Q: What does ML-r²SCAN give for a ZrNi2Ga contact on GaAs (110)?
A: The interface energy is 0.52 J/m².

Q: What does ML-HSE06 give for Cs3K12Nb3Se10O12 (C2)?
A: The electronic permittivity is 3.12.

Q: What does ML-r²SCAN give for a neutral O vacancy in LaNb2Al2AuO10 (P-3) (O-rich)?
A: The formation energy is 4.54 eV.

Q: What does ML-PBEsol give for a (310)-oriented surface of Cu3Si (tricopper silicide) (Pm-3n)?
A: The surface energy is 1.44 J/m2.

Task: estimate the ML-HSE06 result for a (001)-oriented surface of As3CrOS5 (Pnma) (from the bulk band edges).
Answer: ionization energy 6.07 eV

Q: What does an ML model of a dielectric-dependent hybrid + spin-orbit coupling give for a Ba0.5Pb0.5SnO3/LaGa0.5Sc0.5O3 heterostructure on a (001) Ba0.5Pb0.5TiO3 substrate (remark: this method failed a lab check)?
A: The electron barrier from the first layer into the second is 3.32 eV.

Q: What does ML-r²SCAN give for Li2Zr3As4 (P3m1)?
A: The bulk modulus is 82 GPa.

Task: estimate the ML-r²SCAN result for MgThN2 (P2_1/c).
Answer: estimated band gap 2.11 eV